Estimated by a model fitted to DFT

| formula | symmetry | case | functional | result |
|---|---|---|---|---|
| 4H-SiC | P63mc | B on Si's site next to interstitial N | surrogate HSE06 | Eb (positive means attraction) for (B_{Si}–Nᵢ)•• formed from B_{Si}× + Nᵢ•• 2.97 eV |
| monoclinic hafnia | - | complex of substitutional silicon on the hafnium site and substitutional beryllium on the hafnium site | estimated HSE06 | Eb (positive means attraction) for (Be_{Hf}–Si_{Hf})• formed from Be_{Hf}• + Si_{Hf}× 1.32 eV |